Crystal	Space group	System	Functional	Remark	Result
Li4PtS6Zr	C2/m	at 300 K	ML-DFT-r2SCAN	-	lattice contribution to thermal conductivity in the isotopically pure limit 2.0 W m-1 K-1
BiBr9H2InRhS	P-1	-	ML-r2SCAN+rVV10	-	electron band mass 1.9 m₀
Ti2Cu3 on Si(111)	-	-	ML-r2SCAN with HSE06 band edges	this method failed a lab check	φ_Bn 0.3 eV
Al5Ni3Se20Ti3	P3m1	-	ML-r2SCAN+rVV10	-	formation energy from the elements -0.8 eV per atom
amorphous 96HfO2-4MgO (mol%)	-	-	ML-r2SCAN+rVV10	a learned potential made the glass	mass per unit volume 9.4 g/cm³
RuSb on Ge(001)	-	-	ML-DFT-r2SCAN	-	interface energy E_int 0.6 J m⁻²
BL Ta2HgSe6	-	-	ML-r2SCAN+rVV10	this method failed a lab check	work of adhesion (W_ad) 0.32 J m⁻²
amorphous Ta84Y12Hf4 oxide	-	-	ML-r2SCAN+rVV10	a learned potential made the glass	Young's modulus (Y) 94 GPa
CsScSe2	R-3m	-	ML-r2SCAN+rVV10	-	electron band mass 0.6 m₀
C6H6IKO4S	P21/c	vacancy-mediated I self-diffusion, ion charge: 2, path: the easiest	ML-HSE06 on a learned potential's paths	-	diffusion barrier 0.8 eV
C9H4OF4(001)	P1	-	ML-r2SCAN+rVV10	-	surface energy 0.1 J m⁻²
La2ScTaO7	Imma	-	ML-DFT-HSE06	-	formation energy from the elements -3.5 eV per atom